Calculated results with some random noise added

[approximate DFT-HSE06] 4H-silicon carbide [P6₃mc, no. 186], C self-interstitial neighboring a vanadium dopant on a Si site: binding energy of the complex (positive means attraction) for vanadium_Si⁻ + Cᵢ⁰ → (vanadium_Si-Cᵢ)⁻ = 2.47 eV